In place of calculations or measurements, all entries below give a machine-learned model's estimate of what the named method would yield. Some random noise has been added.

The ML-HSE06 result for the binding energy (cost of moving the two defects far apart, all species neutral) of ZnSe containing the V_Zn defect and H occupying one Se site as nearest neighbours is 1.60 eV.
ML-r2SCAN+rVV10 predicts the relaxed separation work for Na(110) on TiO2-ended cubic perovskite-type SrTiO3(001) with 0.78 ML of H between them (remark: this method failed a lab check: a work of adhesion's change between two substrates) to be 1.2 J/m2.
The entry for the ZrGe (FeB type)/SiGe(001) heterointerface hosting the Cr interstitial (remark: an idealized interface) records the ML-r2SCAN solute segregation energy (energy with the dopant at its preferred interface site less that with it in the semiconductor) as -2.7 eV.
Based on ML-r2SCAN, the segregation energy (negative when the best interface site is more stable than a site inside the semiconductor) for the Nb3Ge/Si(001) heterointerface hosting Ga on a host lattice site (remark: an idealized interface) is estimated at -1.0 eV.
Based on ML-HSE06, the binding energy for Au on the La sublattice next to substitutional Zn on the La site in La2O3 (remark: all defects neutral) is estimated at about 0.2 eV.
